# Neural-network predictions for materials that may not exist (not simulated directly)

When MnGaAsO6 (P42nm) is calculated with ML-r2SCAN+U and HSE06, the largest clamped film e31f is 0.15 C/m².